Estimated by a model fitted to DFT

estimated r2SCAN+rVV10 predicts that Pb(001) deposited on Zr-terminated Zr2SnC(0001) (remark: this method has passed no lab check, and failed one on pairs that react) has a reversible work per unit area to separate the interface into two free surfaces of 2.54 J m-2.
estimated r2SCAN+rVV10 gives rock-salt NbN(100) grown on NbIr(101) a work per unit area to separate the interface into two free surfaces of 2.98 J m-2.